Rough figures, taken from calculations and perturbed at random

When the Nb_Hf–Zr_Hf pair in monoclinic hafnium(IV) oxide is calculated with approximate DFT-HSE06, the binding energy of the complex for Nb_Hf (q = -1) + Zr_Hf (q = 0) → (Nb_Hf–Zr_Hf) (q = -1) (positive = bound) is -0.16 eV.
We ran approximate DFT-HSE06 on Al on Hf's site next to Al on Zr's site in HfZrO4 (space group Pc) (an ordered alloy) (remark: the host may rearrange around Al_Hf–Al_Zr(0)) and found that its transition level ε(0/2−) measured from the VBM is 1.69 eV.
When Cl on O's site next to Zn on Al's site in α-Al2O3 (space group R-3c) is calculated with approximate DFT-HSE06, the binding energy of the complex for neutral defects (positive = bound) is 8.81 eV.